## Co$_{7}$CrMnTi [Amm2]
ML-r2SCAN meta-GGA results
shear modulus of elasticity: 87 GPa

## technetium in copper at 400 K
ML-r2SCAN meta-GGA results
grain-boundary segregation free energy ΔG$_{seg}$: -0.31 eV

## Sc6Hf2N7 [P4332]
ML-r2SCAN meta-GGA results
bulk modulus B$_{0}$: 202 GPa

## L21 ScCo$_{2}$Si, neutral $\mathrm{Va_{Co}}$ center, at the Co-rich extreme
ML-r2SCAN meta-GGA results
E$_{form}$: 0.48 eV

## CsK2AgF6 [P21/c]
ML-r2SCAN meta-GGA results
formation energy per atom: -2.32 eV atom⁻¹

## BP5Zn [P4/mmm]
ML-r2SCAN meta-GGA results
Drude plasma energy ħΩ_p: 3.71 eV

## PtNi$_{4}$MgAs [P4/mmm]
ML-r2SCAN meta-GGA results
Drude plasma energy ħΩ_p: 3.64 eV

## La$_{2}$TlI$_{2}$ [R-3m]
ML-r²SCAN+D3 results
predicted band gap E$_{g}$: 0.00 eV

## a-Se$_{36}$Te$_{35}$Sb$_{29}$
ML-r²SCAN with HSE06's shift results
remark: a learned potential made the glass; this method failed a lab check
predicted optical band gap (Tauc): 0.80 eV

## Cd$_{3}$Cs$_{2}$H$_{8}$(31-1) surface [C2/m]
ML-r2SCAN meta-GGA results
IP: 5.06 eV

## PuAgRbS$_{3}$ [Cmcm]
ML-r²SCAN+rVV10 results
hole effective mass: 1.84 m₀

## a-Al$_{2}$O$_{3}$ covered by LuZr, with 7 interfacial O atoms per nm²
ML-r2SCAN meta-GGA results
remark: a learned potential made the glass
unrelaxed W$_{sep}$: 3.03 J/m^2

## Al$_{2}$Sr$_{3}$O$_{6}$ [I-42d]
ML-r2SCAN meta-GGA results
ion-clamped dielectric constant: 3.07

## ordered Hg$_{0.5}$Cd$_{0.5}$Se [P-4m2], interstitial Se ($\mathrm{Se_{i}}$) diffusion, path: the easiest
ML-HSE06 on a learned potential's paths results
diffusion energy barrier: 0.22 eV

## Cu$_{2}$P$_{2}$O$_{7}$ [C2/c], at a temperature of 300 K
ML-r2SCAN meta-GGA results
isotopically pure κ$_{ph}$: 2.50 W m⁻¹ K⁻¹

## amorphous TiO$_{2}$-doped WO$_{3}$ (18 mol% TiO$_{2}$)
ML-r2SCAN meta-GGA results
remark: a learned potential made the glass
ε(0): 13.1